Values estimated by a neural network for possibly hypothetical materials:

[ML-r²SCAN] Hf4AlCo6Ge3 [Pnnm], Al and Hf on each other's sites, charge: 0: energy cost of swapping two nearby atoms = 1.39 eV
[ML-r²SCAN] Ba2IrHO3 [Immm, #71]: shear modulus G = 53 GPa
[ML-HSE06] KIr(SO4)2 [C2/m, #12]: estimated band gap = 3.81 eV
[ML-r2SCAN+rVV10 with HSE06 band edges] Cu3Au(111)/LiCl(110) (rock salt structure) interface: electron injection barrier = 4.08 eV
[ML-r²SCAN] stack with a mixed oxide of praseodymium (50%) and magnesium (50%) between amorphous SiO2 and amorphous HfO2 (remark: a learned potential made the glass; this method failed a lab check; the HfO2 is largely crystalline): ΔV_T = -0.506 V
[ML-r2SCAN+rVV10] tetragonal MgF2(110)/hexagonal Ru(0001) interface (remark: this method failed a lab check): work of separation = 0.80 J m-2
[ML-HSE06 on a learned potential's paths] Ca3CdO4 [Cm], Ca migration by the interstitial mechanism, charge: 2, path: the easiest: activation barrier for hopping = 0.65 eV
[ML-r2SCAN+rVV10 with HSE06 band edges] monolayer arsenene on Y(0001) (remark: this method failed a lab check): electron injection barrier = 1.11 eV
[ML-r2SCAN with HSE06 band edges] VH2/SiGe(110) stack (remark: this method failed a lab check): electron injection barrier = 0.56 eV
[ML-r²SCAN] CaLa2MnSb2O2 [P21]: incompressibility = 60 GPa
[ML-r²SCAN] Ra2CrF7 [C2221, #20], neutral vacant Cr site, Cr-rich: defect formation enthalpy ΔH_f = 10.33 eV
[ML-r²SCAN] Sn [Fm-3m], dilute Mg solute: enthalpy of solution from the pure element = -0.01 eV
[ML-evGW0] Al2O2Te [P-3m1, #164]: estimated band gap = 1.52 eV
[ML-PBEsol+U] Mg2OSe [Pmmn, #59]: low-frequency dielectric constant = 15.0
[ML-r²SCAN] La31Sr [Pm-3m, #221]: ΔE_f = 0.03 eV atom⁻¹
[ML-HSE06] LiLu2VO6 [P-1, #2]: ε_inf = 3.68
[ML-r²SCAN] Ba2Pd5Ir3 [Ibam], (101) surface: DFT-r2SCAN adsorption energy of atomic nitrogen = -0.58 eV
[ML-r²SCAN] La2In16Cu9RhAu8 [P-43m, #215], neutral vacant Cu site, Cu-rich: defect formation enthalpy ΔH_f = 0.06 eV
[ML-HSE06 on a learned potential's paths] LiGeSeS [P-1], Li migration by the vacancy mechanism, charge: 1, path: the easiest: activation barrier for hopping = 0.42 eV
[ML-r²SCAN] K3Mg2Np3Pa2O17 [R3m], (0001) surface: γ_surf = 0.62 J m-2
[ML-r²SCAN] Tl7Ga21BiSe37 [C2/m, #12]: effective hole mass = 5.1 m0
[ML-r²SCAN] melt-quenched amorphous W-P-Si-B (19 at.% P, 10 at.% Si and 8 at.% B, balance W) (remark: a learned potential made the glass; the modulus is about 15% above a fully relaxed glass's): E = 221 GPa
[ML-r2SCAN+rVV10] TiSnO3 [Pnma, #62], Sn–Ti antisite pair, charge: 0: energy cost of swapping two nearby atoms = 2.29 eV
[ML-DD-RSH-CAM with spin-orbit coupling] CsNa2I3 [P21]: estimated band gap = 6.02 eV
[ML-r²SCAN] Zr4Al3V8Te24 [I4/mmm, #139]: plasma frequency ω_p = 0.61 eV
[an ML model of a learned potential] amorphous Al47Si31Ta22 oxide: mass density (ρ) = 3.75 g/cc
[ML-r²SCAN] La12Ga5Al [Immm], (011) surface: γ_surf = 0.86 J m-2
[ML-PBEsol] Sr3Cu4Sn4 [Immm, #71]: resistivity ρ at 300 K = 26.6 micro-ohm cm
[ML-r²SCAN] TaY5W6 [Immm]: plasma frequency ω_p = 3.44 eV
[ML-r²SCAN] Ag3Mo3S8(0001) slab [R-3m, #166]: γ_surf = 0.29 J m-2
[ML-r²SCAN] amorphous SiO2/HfO2 with an oxide layer of 50% Ce and 50% Sr (remark: a learned potential made the glass; this method failed a lab check; the HfO2 is largely crystalline): ΔV_T = -0.732 V
[ML-r²SCAN] Ba6Ge2B3H3O14 [P21/c, #14] (remark: without LO-TO splitting): highest phonon wavenumber at q = 0 (without LO–TO splitting) = 2681 cm^-1